Surrogate-model predictions

1. monoclinic ZrO2 in No. 14, As–As complex (As(Zr)–As(Zr)): estimated HSE06 binding energy (positive if they attract) (As_Zr(-3) + As_Zr(-1) → As_Zr–As_Zr(-4)) 0.12 eV